Rough figures, taken from calculations and perturbed at random.

For the monovacancy formation energy for diffusion of the Re_{Nb}-V_{Nb} complex in Nb (Im-3m, bcc), the approximate r2SCAN meta-GGA value is about 3.07 eV.
The approximate r2SCAN meta-GGA result for the monovacancy formation energy of Cu migration by the vacancy mechanism in Ti (P63/mmc, hcp, on Ti's site, paired with a vacancy of Ti) is about 2.53 eV.
Our approximate r2SCAN meta-GGA estimate of the monovacancy formation energy for Ru migration by the vacancy mechanism in Rh (Fm-3m, fcc, on Rh's site, paired with a vacancy of Rh) is about 1.49 eV.
With the approximate r2SCAN meta-GGA functional, the monovacancy formation energy for Zr migration by the vacancy mechanism in Mo (Im-3m, bcc, on Mo's site, paired with a vacancy of Mo) works out to 3.22 eV.
This section concerns diffusion of the Au_{Ir}-V_{Ir} complex in Ir (Fm-3m, fcc), whose monovacancy formation energy in approximate r2SCAN meta-GGA is about 1.5 eV.
With exchange and correlation described by approximate r2SCAN meta-GGA, the monovacancy formation energy for diffusion of the Ru_{Mo}-V_{Mo} complex in Mo (Im-3m, bcc) is 2.99 eV.
Entry for Mo migration by the vacancy mechanism in Ta (Im-3m, bcc, on Ta's site, paired with a vacancy of Ta): approximate r2SCAN meta-GGA monovacancy formation energy = about 2.85 eV.
Modelling Ge migration by the vacancy mechanism in Pt (Fm-3m, fcc, on Pt's site, paired with a vacancy of Pt) with approximate r2SCAN meta-GGA, one finds that the monovacancy formation energy is 0.38 eV.
The predicted monovacancy formation energy for Pt migration by the vacancy mechanism in Ag (Fm-3m, fcc, on Ag's site, paired with a vacancy of Ag), using approximate r2SCAN meta-GGA, is 1.3 eV.
Within the approximate r2SCAN meta-GGA approximation, the monovacancy formation energy for diffusion of the Pd_{Ag}-V_{Ag} complex in Ag (Fm-3m, fcc) takes the value 0.88 eV.
With approximate r2SCAN meta-GGA, the monovacancy formation energy for vacancy-mediated vanadium diffusion on the tantalum sublattice in Ta (Im-3m, bcc) is about 2.76 eV.
Within approximate r2SCAN meta-GGA, the monovacancy formation energy for diffusion of the Pd_{Mo}-V_{Mo} complex in Mo (Im-3m, bcc) comes to about 3.22 eV.
For diffusion of the Ga_{Ru}-V_{Ru} complex in Ru (P63/mmc, hcp), the approximate r2SCAN meta-GGA monovacancy formation energy is about 2.61 eV.
Here the monovacancy formation energy for diffusion of the Cu_{Mo}-V_{Mo} complex in Mo (Im-3m, bcc) is given by approximate r2SCAN meta-GGA as 3.16 eV.
With approximate r2SCAN meta-GGA, the monovacancy formation energy for diffusion of the Si_{Ag}-V_{Ag} complex in Ag (Fm-3m, fcc) is about 0.73 eV.
In approximate r2SCAN meta-GGA, the monovacancy formation energy associated with diffusion of the Mn_{Au}-V_{Au} complex in Au (Fm-3m, fcc) is 0.61 eV.
